# Values estimated by a neural network for real and hypothetical materials

1. LaAg₂Tl (space group #62): ML-r2SCAN predicted band gap 0.00 eV
2. SH2O2F2·HF (space group P21): ML-r2SCAN+rVV10 predicted band gap 6.97 eV